formula & functional & remark & result \\
\hline
tetragonal SnO$_2$ (100) covered by tetragonal CsN$_3$ (112) & ML-r²SCAN+rVV10 with HSE06 band edges & - & band offset VBM(CsN$_3$) − VBM(SnO$_2$) 1.5 eV \\
R-3m NaRhO2(10-14) on I4/mmm Ba2SnO4(001) & ML-r²SCAN+rVV10 with HSE06 band edges & - & band offset VBM(NaRhO$_2$) − VBM(Ba$_2$SnO$_4$) 1.6 eV \\
cubic SrTiO$_3$ (100) covered by rhombohedral SmSI (0001) & ML-r²SCAN+rVV10 with HSE06 band edges & 4f levels left out & band offset VBM(SmSI) − VBM(SrTiO$_3$) 0.0 eV \\
defect chalcopyrite ZnAl$_2$Se$_4$ (100) covered by orthorhombic CsPbBr$_3$ (010) & ML-r²SCAN+rVV10 with HSE06 band edges & - & band offset VBM(CsPbBr$_3$) − VBM(ZnAl$_2$Se$_4$) 1.6 eV \\
tetragonal La$_2$O$_2$Te (101) covered by cubic SrTiO$_3$ (110) & ML-r²SCAN+rVV10 with HSE06 band edges & - & band offset VBM(SrTiO$_3$) − VBM(La$_2$O$_2$Te) -3.0 eV \\
Fm-3m YN(100) on Fdd2 Ag2O3(010) & ML-r²SCAN+rVV10 with HSE06 band edges & - & band offset VBM(YN) − VBM(Ag$_2$O$_3$) 1.0 eV \\
cubic CsH (100) covered by cubic Ge (100) & ML-r²SCAN+rVV10 with HSE06 band edges & - & band offset VBM(Ge) − VBM(CsH) 1.9 eV \\
Pnma GeSe(100) on I4/mmm Ba2HfS4(001) & ML-r²SCAN+rVV10 with HSE06 band edges & - & band offset VBM(GeSe) − VBM(Ba$_2$HfS$_4$) 1.0 eV \\
cubic LaAlO$_3$ (100) covered by cubic PbSe (100) & ML-r²SCAN+rVV10 with HSE06 band edges & - & band offset VBM(PbSe) − VBM(LaAlO$_3$) 2.7 eV \\
rhombohedral Al$_4$C$_3$ (0001) covered by cubic GaN (111)B & ML-r²SCAN+rVV10 with HSE06 band edges & - & band offset VBM(GaN) − VBM(Al$_4$C$_3$) -0.8 eV \\
cubic AlAs (111)A covered by hexagonal GaS (0001) & ML-r²SCAN+rVV10 with HSE06 band edges & - & band offset VBM(GaS) − VBM(AlAs) -1.4 eV \\
R-3m NaLuS2(10-14) on I4/mmm Ca4Sb2O(001) & ML-r²SCAN+rVV10 with HSE06 band edges & - & band offset VBM(NaLuS$_2$) − VBM(Ca$_4$Sb$_2$O) -2.1 eV \\
cubic TiPtGe (110) covered by trigonal MgI$_2$ (0001) & ML-r²SCAN+rVV10 with HSE06 band edges & - & band offset VBM(MgI$_2$) − VBM(TiPtGe) -2.8 eV \\
tetragonal TbPO$_4$ (110) covered by cubic CdS (110) & ML-r²SCAN+rVV10 with HSE06 band edges & 4f levels left out & band offset VBM(CdS) − VBM(TbPO$_4$) 2.4 eV \\
I4/mmm SnF4(001) on F-43m CdSe(110), fit 3 & ML-r²SCAN+rVV10 with HSE06 band edges & - & band offset VBM(SnF$_4$) − VBM(CdSe) -5.2 eV \\
orthorhombic GeS (100) covered by cubic ZnGa$_2$O$_4$ (110) & ML-r²SCAN+rVV10 with HSE06 band edges & - & band offset VBM(ZnGa$_2$O$_4$) − VBM(GeS) -3.3 eV \\